Calculated results with some random noise added

baddeleyite-type HfO2, complex of a Ca atom occupying a Hf site and an O vacancy by approximate HSE06 (remark: the host may rearrange around Ca_Hf–v_O(+2); a lower state of Ca_Hf–v_O(+2) may be missing) → transition level above valence band (+2/0) 0.9 eV